Estimated by a model fitted to DFT

- Ag(001)/rock salt-structured BaO(110) stack: surrogate r2SCAN+rVV10 (remark: this method failed a lab check: a work of adhesion's change between two substrates) separation work 0.92 J m-2